Within ML-r2SCAN+rVV10, a-(SiO2)0.765(La2O3)0.148(B2O3)0.086 (remark: a learned potential made the glass) is found to have an energy of formation from the elements of -3.12 eV/atom.

cubic BaSrInVO6 (F-43m, no. 216) was studied in ML-PBE0, where its predicted E_g equals 4.27 eV.

monoclinic Na2Mo2O7 (C2/m, no. 12) was studied in ML-r²SCAN (remark: without LO-TO splitting), where its highest Γ-point phonon frequency equals 986 1/cm.

Within ML-r²SCAN, the (10-11) surface of Rh3IrO6 (R3) is found to have an ionization energy of 5.06 eV.

the In0.0625Ga0.9375As0.6875P0.3125/Al0.875Ga0.125As0.4375P0.5625 interface, strained to AlP (110) was studied in ML-HSE06 + SOC (remark: this method failed a lab check), where its conduction band offset ΔE_c (positive if lower in In0.0625Ga0.9375As0.6875P0.3125) equals -0.36 eV.

Within an ML model of a dielectric-dependent hybrid + SOC, the β-AlIn0.25Ga0.75O3/β-Al1.5In0.25Ga0.25O3 interface, strained to β-Al1.25In0.25Ga0.5O3 (001) (remark: this method failed a lab check) is found to have a conduction band offset ΔE_c (positive if lower in β-AlIn0.25Ga0.75O3) of 0.35 eV.

Within ML-r2SCAN+rVV10, the MnHS4 homobilayer (remark: this method failed a lab check) is found to have a work of separation W_sep of 0.310 J/m^2.

trigonal Sn2GeSbO4F3 (P31, no. 144) was studied in ML-r²SCAN, where its valence-band hole effective mass equals 2.84 m_e.

rhombohedral Tm6WO12 (R-3, no. 148) was studied in ML-HSE06 (remark: 4f levels left out), where its predicted E_g equals 4.42 eV.

a largely disordered CdAl gate on a-HfSiO4 was studied in ML-r²SCAN (remark: a learned potential made the glass), where its unrelaxed work of adhesion equals 0.97 J/m^2.

The (301) surface of PrTi4AlRh8 (I4/mmm) was studied in ML-RPBE, where its DFT-RPBE adsorption energy E_ads of C equals 2.00 eV.

Within ML-r²SCAN, the (310) facet of cubic Y3In2C (P4132, no. 213) is found to have a specific surface energy of 1.13 J/m^2.